Estimates, from a fitted model

# ML-estimated high-frequency dielectric constant; ML-estimated band gap [eV]; ML-estimated highest Γ-point phonon frequency [cm⁻¹]
EuCoO3 | 7.3 1.28 630
iron manganese sulfide Fe<sub>0.11</sub>Mn<sub>0.89</sub>S | 6.9 2.35 328
scandium bromide | 3.78 3.95 283
Sb<sub>10</sub>Se<sub>6</sub>S<sub>9</sub> | 13.3 1.39 300
NAs | 6.9 2.06 721
YAl2F9 | 1.84 11.39 695
CdMg4Te5 (F-43m) | 5.3 2.82 272
CrRbTe<sub>3</sub>Co | 9.2 0.27 253
Te2GeO8 | 3.87 3.34 874
thallium aluminum sulfide TlAlS<sub>2</sub> | 6.0 2.74 506
strontium nitride | 6.0 0.99 426
cesium yttrium cerium chloride Cs<sub>2</sub>YCeCl<sub>9</sub> | 2.83 2.95 313
NaAlS2 | 3.83 4.34 479
SrCu<sub>3</sub>Si<sub>4</sub>O<sub>12</sub> | 3.03 2.94 1055
iron aluminum cobalt oxide Fe<sub>2</sub>AlCoO<sub>6</sub> | 5.3 1.87 722
tungsten iodide W<sub>6</sub>I<sub>11</sub> | 6.7 1.82 228
Ag0.98Cu0.98S | 9.1 1.30 312
MnBi<sub>0.2</sub>Sb<sub>1.8</sub>Te<sub>4</sub> | 30.0 0.18 169
Pb3CdAs2O9 (Pm-3m) | 4.41 3.26 834
lithium copper fluoride LiCuF<sub>3</sub> | 2.44 3.69 619
cadmium zinc oxide Cd<sub>0.62</sub>Zn<sub>0.38</sub>O | 4.67 2.84 497
barium strontium chromium oxide Ba<sub>0.1</sub>Sr<sub>0.9</sub>Cr<sub>2</sub>O<sub>4</sub> | 4.28 2.63 678
copper(II) iodide | 6.9 1.48 184
CrPS | 13.2 0.69 476